# A fitted model's guesses for possibly hypothetical materials

When a film of LuIr on a-HfSiO4 is calculated with ML-r²SCAN (remark: a learned potential made the glass; this method failed a lab check), the effective work function is 3.9 eV.
We ran ML-r²SCAN on a film of PtBa on a-ZrO2, interfacial oxygen 4.5 nm⁻² (remark: a learned potential made the glass; this method failed a lab check) and found that its effective work function is 3.8 eV.
We ran ML-r²SCAN on a film of AgOs on a-Al2O3, interfacial oxygen 4.5 nm⁻² (remark: a learned potential made the glass; this method failed a lab check) and found that its effective work function is 5.2 eV.
We ran ML-r²SCAN on a film of crystalline Zr3WN4 on a-HfO2 (remark: a learned potential made the glass; this method failed a lab check) and found that its effective work function is 3.9 eV.
When crystalline Ta3Zr on amorphous Al2O3 is calculated with ML-r²SCAN (remark: a learned potential made the glass; this method failed a lab check), the effective work function is 3.8 eV.
We ran ML-r²SCAN on a film of Re3Bi on a-SiO2 (remark: a learned potential made the glass; this method failed a lab check) and found that its effective work function is 4.1 eV.
We ran ML-r²SCAN on a film of Co3Ru on a-ZrO2 (remark: a learned potential made the glass; this method failed a lab check) and found that its effective work function is 4.4 eV.
We ran ML-r²SCAN on a film of Co3Ti on a-ZrO2, interfacial oxygen 2 nm⁻² (remark: a learned potential made the glass; this method failed a lab check) and found that its effective work function is 4.2 eV.
When a film of CuCd on a-HfO2 is calculated with ML-r²SCAN (remark: a learned potential made the glass; this method failed a lab check), the effective work function is 3.9 eV.
We ran ML-r²SCAN on a film of GaV on a-Al2O3, interfacial oxygen 7 nm⁻² (remark: a learned potential made the glass; this method failed a lab check) and found that its effective work function is 4.9 eV.
When a film of Ga3Mo on a-Al2O3 is calculated with ML-r²SCAN (remark: a learned potential made the glass; this method failed a lab check), the effective work function is 4.0 eV.
When a film of crystalline Zr3ScC4 on a-HfO2 is calculated with ML-r²SCAN (remark: a learned potential made the glass; this method failed a lab check), the effective work function is 3.5 eV.